Estimates for ideal, clean interfaces

{"compound": "cubic Laves phase YPt2(110) on hexagonal Nb2GaC(0001)", "method": "surrogate r²SCAN+rVV10", "work of separation [J/m²]": 4.35}
{"compound": "I-42m V3S(110) on Cmmm Ta5B6(010)", "method": "surrogate r²SCAN+rVV10", "work of separation [J/m²]": 4.76}
{"compound": "Pm-3m SrTl(100) on Cmcm YSi(001)", "method": "surrogate r²SCAN+rVV10", "work of separation [J/m²]": 1.62}
{"compound": "Pn-3m Ag2O(110) on P3221 SiO2(10-11)", "method": "surrogate r²SCAN+rVV10", "work of separation [J/m²]": 1.92}